- MgTe₃Zn₂ (Cc, monoclinic), temperature: 300: ML-r²SCAN+rVV10 mean lattice thermal conductivity with one isotope of each element at 300 K by the Boltzmann equation in r2SCAN 12.1 W/(m K)